Predictions of a model fitted to DFT for known or invented materials

Compound  Functional  Remark  Electron barrier height [eV]
Td-MoTe2/1L-MoSe2 junction  ML-r2SCAN+rVV10 with HSE06 band edges  this method failed a lab check  0.94
TaS2/1L-BiOCl junction  ML-r2SCAN+rVV10 with HSE06 band edges  this method failed a lab check  1.42
Pt(110)/1L-MoSe2 junction  ML-r2SCAN+rVV10 with HSE06 band edges  this method failed a lab check  0.94
monolayer SnO on Ni(100)  ML-r2SCAN+rVV10 with HSE06 band edges  this method failed a lab check  1.87